monoclinic SbLiHgTeS4 in No. 7, temperature: 300 / ML-r2SCAN+rVV10 / isotope-pure κ_ph at T = 300 K, averaged over directions (BTE, r2SCAN): 0.57 W m⁻¹ K⁻¹
Zn0.5Hf0.27Si0.23O1.5 glass / ML-r2SCAN+rVV10 (remark: a learned potential made the glass) / modulus of elasticity: 100 GPa
cubic Cs3TeF in No. 221 / ML-r2SCAN+rVV10 / average electron effective mass: 0.34 m_0
Fm-3m MgSe(100) on Pbca ZnAs(100) / ML-r2SCAN+rVV10 with HSE06 band edges / band offset VBM(film) − VBM(substrate): -1.14 eV
CsCl (110)/LaAsTe (001) stack / ML-r2SCAN+rVV10 with HSE06 band edges / band offset VBM(film) − VBM(substrate): -3.91 eV
rhombohedral rubidium magnesium hydride in No. 166, (10-14)-oriented surface / ML-DFT-r2SCAN / E_vac − E_VBM: 4.55 eV
Cu3PSe2S2 in Pc / ML-DFT-HSE06 / predicted bandgap energy: 1.73 eV
cubic Fe2GaGe in No. 225, (111)-oriented surface / ML-RPBE / DFT-RPBE adsorption energy E_ads of C: 2.40 eV